Estimated by a model fitted to DFT

We ran ML-r²SCAN+rVV10 on silver (001) on Pb-terminated lead titanate (100) (tetragonal perovskite type) (remark: this method failed a lab check: a work of adhesion's change between two substrates) and found that its interfacial work of separation is 0.69 J m-2.
We ran ML-r²SCAN+rVV10 on a film of trigonal silica (10-10) on cubic carbon (110) and found that its interfacial work of separation is 2.14 J m-2.